Within ML-r2SCAN, Y7Fe19Co7Tc17P14 [P1] is found to have a least unscreened plasma energy over polarisations of 1.32 eV.
Within ML-r2SCAN, CaGaRh [C2/m] is found to have a least unscreened plasma energy over polarisations of 2.75 eV.
Pd4PtTe [Cmcm] was studied in ML-r2SCAN, where its least unscreened plasma energy over polarisations equals 3.03 eV.
Within ML-r2SCAN, Eu2O2Se [P-3m1] is found to have a least unscreened plasma energy over polarisations of 0.76 eV.
AgLa2Rh3Sn4 [P-4m2] was studied in ML-r2SCAN, where its least unscreened plasma energy over polarisations equals 2.65 eV.
Within ML-r2SCAN, Cu5Si3 [P63/mcm] is found to have a least unscreened plasma energy over polarisations of 4.93 eV.
Within ML-r2SCAN, Ge15H5Ni8Sc15Zr5 [P4/m] is found to have a least unscreened plasma energy over polarisations of 1.31 eV.
Within ML-r2SCAN, AgCu4Pd [C2/m] is found to have a least unscreened plasma energy over polarisations of 6.84 eV.
Within ML-r2SCAN, Ca2Co4Ge4Y [Immm] is found to have a least unscreened plasma energy over polarisations of 1.79 eV.
Within ML-r2SCAN, Ni2Ti2Zn3 [C2/m] is found to have a least unscreened plasma energy over polarisations of 2.46 eV.
Within ML-r2SCAN, Ge4Rh5Ti [P4/mmm] is found to have a least unscreened plasma energy over polarisations of 3.61 eV.
Within ML-r2SCAN, Sc7Zn [I4/mmm] is found to have a least unscreened plasma energy over polarisations of 1.53 eV.
Within ML-r2SCAN, Au3Ba2Ga6 [P-62m] is found to have a least unscreened plasma energy over polarisations of 2.89 eV.
Within ML-r2SCAN, Al3Pt4RhY2 [P-4m2] is found to have a least unscreened plasma energy over polarisations of 2.82 eV.
Within ML-r2SCAN, Ag3Hf3S8 [R-3m] is found to have a least unscreened plasma energy over polarisations of 1.55 eV.
Within ML-r2SCAN, Ge6KMg6 [Immm] is found to have a least unscreened plasma energy over polarisations of 2.01 eV.